# A fitted model's guesses for known or invented materials

With ML-r2SCAN, we obtain for YIr5As2 (Immm) an interband ε2 at 2 eV of 23.6. With ML-r2SCAN, we obtain for Y3Ga4Al4 (Immm) an interband ε2 at 2 eV of 26.3. With ML-r2SCAN, we obtain for Ir2Si3 (P21/c) an interband ε2 at 2 eV of 11.7. With ML-r2SCAN, we obtain for Ag5Re2Al (Pbam) an interband ε2 at 2 eV of 18.8. With ML-r2SCAN, we obtain for LaY3Hf4Au8 (P-42m) an interband ε2 at 2 eV of 11.2. With ML-r2SCAN, we obtain for La4IrRh2 (I4/mmm) an interband ε2 at 2 eV of 18.5. With ML-r2SCAN, we obtain for Mg8BPtW3 (Fd-3m) an interband ε2 at 2 eV of 23.4. Calculations on Li2CaZnNiGe2 (R3m) with ML-r2SCAN yield an interband ε2 at 2 eV of 7.6. With ML-r2SCAN, we obtain for La6Sn2Si (Fmmm) an interband ε2 at 2 eV of 20.6. Calculations on CaTiSn (F-43m) with ML-r²SCAN+rVV10 yield an interband ε2 at 2 eV of 13.0. With ML-r2SCAN, we obtain for SrAg3In2 (C2/m) an interband ε2 at 2 eV of 14.9. With ML-r2SCAN, we obtain for Zr2Ti2Nb3Ni3 (P63/mcm) an interband ε2 at 2 eV of 28.8. Calculations on LaMg2Ni9 (P63/mmc) with ML-r2SCAN yield an interband ε2 at 2 eV of 21.1. Calculations on LaPt3AgB (P6/mmm) with ML-r2SCAN yield an interband ε2 at 2 eV of 17.8. Calculations on La3Al7Mg4 (C2/m) with ML-r2SCAN yield an interband ε2 at 2 eV of 26.0. Calculations on CrRu4Cu3 (I4/mmm) with ML-r2SCAN yield an interband ε2 at 2 eV of 33.6.